Properties predicted by machine learning for materials that may not exist (not calculations)

formula & symmetry & functional & bulk modulus B [GPa] \\
\hline
V5CoRu6 & Cmmm & ML-r2SCAN & 258 \\
Ga₈Si₃P₂N₂ & R3̄m, rhombohedral & ML-r2SCAN & 93 \\
Ba6IrPt2 & P-31m & ML-r²SCAN+rVV10 & 18.3 \\
KSr4Ag7Sn4Se12S4 & C2/m & ML-r²SCAN+rVV10 & 40.4 \\
Ca2Al9In4Ga3 & R-3 & ML-r2SCAN & 59 \\
ThHf2O6 & P-31m & ML-r2SCAN & 174 \\
Rb5K4Pt2O4I5 & C2 & ML-r²SCAN+rVV10 & 21.2 \\
RbHfCu₃As₂S₄ & R3c, rhombohedral & ML-r2SCAN & 36.3 \\